# Approximate values from a learned model for known or invented materials (not calculations)

| crystal | symmetry | case | functional | remark | result |
|---|---|---|---|---|---|
| glassy In-Te-Sb-As (32 at.% Te, 22 at.% Sb and 9 at.% As, balance In) | - | - | ML-r2SCAN+rVV10 | a learned potential made the glass | dens. 6.08 g cm⁻³ |
| Cs2RbNp3O12 | R-3m | (0001) surface | ML-DFT-r2SCAN | - | surface formation energy 0.22 J/m2 |
| Ca2SnSbN | P4/mmm | (111) surface | ML-DFT-r2SCAN | - | vacuum work function 3.61 eV |
| amorphous Al60Bi40 oxide | - | - | ML-r2SCAN with HSE06's shift | a learned potential made the glass; this method failed a lab check | estimated optical band gap E_g from the Tauc plot 3.76 eV |
| In0.875Ga0.125As/AlP on GaAs0.125P0.875(001) | - | - | ML-HSE06 + spin-orbit coupling | this method failed a lab check | valence band offset ΔE_v (positive if lower in AlP) 1.54 eV |
| La6Pt2N | P21/c | (010) surface | ML-DFT-r2SCAN | - | vacuum work function 2.56 eV |
| Os(0001)/TiO2-terminated BaTiO3(001) | - | - | ML-r2SCAN+rVV10 | this method failed a lab check | work of separation 2.04 J/m2 |
| K4H14C12S5O17 (211) surface | P213, No. 198 | - | ML-r2SCAN+rVV10 | - | IP 5.80 eV |
| Ca3Hf2W3N7 (103) surface | P4mm, No. 99 | - | ML-DFT-PBEsol | - | vacuum work function 3.20 eV |
| HfSi2N4 | R-3m, No. 166 | - | ML-DFT-r2SCAN | - | formation energy from the elements -1.35 eV/atom |
| Al4In6Ga2AsP3S12 (001) surface | I-42m, No. 121 | from the bulk band edges | ML-DFT-HSE06 | - | IP 6.36 eV |
| Sc4As4O11S | P-1, No. 2 | - | ML-r2SCAN+D4 | - | bulk modulus B_0 64 GPa |